Q: What does ML-r2SCAN+rVV10 give for NaSb (space group P1) (temp. 300 K)?
A: The coherences' conductivity κC as a percentage of total lattice thermal conductivity is 19.7.

Task: estimate the ML-r2SCAN+rVV10 result for Ca2ZnP2 (space group P21/c) (temp. 300 K).
Answer: coherences' conductivity κC as a percentage of total lattice thermal conductivity 10.8

Q: What does ML-DFT (r2SCAN) give for SiCr2SeS3 (space group Imm2) (temp. 300 K)?
A: The coherences' conductivity κC as a percentage of total lattice thermal conductivity is 1.4.

Task: estimate the ML-r2SCAN+U result for Ca5Ga3O12Cl (space group P63) (temp. 300 K).
Answer: coherences' conductivity κC as a percentage of total lattice thermal conductivity 46.9

Q: What does ML-r2SCAN+rVV10 give for ScLa2As3 (space group Cc) (temp. 300 K)?
A: The coherences' conductivity κC as a percentage of total lattice thermal conductivity is 5.2.

Q: What does ML-DFT (r2SCAN) give for Ca2ZnAs2 (space group Pbca) (temp. 300 K)?
A: The coherences' conductivity κC as a percentage of total lattice thermal conductivity is 13.9.

Q: What does ML-r2SCAN+U give for Mg7Mn7V4Rh2O22 (space group P-1) (at 300 K)?
A: The coherences' conductivity κC as a percentage of total lattice thermal conductivity is 7.1.

Task: estimate the ML-r2SCAN+rVV10 result for Ba2ZnBiP (space group P21/m) (temp. 300 K).
Answer: coherences' conductivity κC as a percentage of total lattice thermal conductivity 4.0

Q: What does ML-r2SCAN+rVV10 give for Cs2BeSnTe4 (space group Fddd) (temp. 300 K)?
A: The coherences' conductivity κC as a percentage of total lattice thermal conductivity is 16.6.

Q: What does ML-r2SCAN+rVV10 give for ordered Bi2Te1.5S1.5 (space group R3m) (temp. 300 K)?
A: The coherences' conductivity κC as a percentage of total lattice thermal conductivity is 10.9.

Q: What does ML-r2SCAN+rVV10 give for In4GeAs2Te (space group I-42m) (at 300 K)?
A: The coherences' conductivity κC as a percentage of total lattice thermal conductivity is 1.3.

Q: What does ML-DFT (r2SCAN) give for Sr2In3AuN12 (space group P21/m) (temp. 300 K)?
A: The coherences' conductivity κC as a percentage of total lattice thermal conductivity is 17.2.

Q: What does ML-r2SCAN+rVV10 give for Zn2In2Ga2SeS7 (space group C2/m) (at 300 K)?
A: The coherences' conductivity κC as a percentage of total lattice thermal conductivity is 3.3.

Q: What does ML-DFT (r2SCAN) give for NaScO2 (space group R-3m) (temp. 300 K)?
A: The coherences' conductivity κC as a percentage of total lattice thermal conductivity is 2.0.

Q: What does ML-DFT (r2SCAN) give for dirhodium trisulfide (Rh2S3) (space group R-3) (temp. 300 K)?
A: The coherences' conductivity κC as a percentage of total lattice thermal conductivity is 0.9.

Task: estimate the ML-DFT (r2SCAN) result for Ba2SrO3 (space group Immm) (temp. 300 K).
Answer: coherences' conductivity κC as a percentage of total lattice thermal conductivity 12.6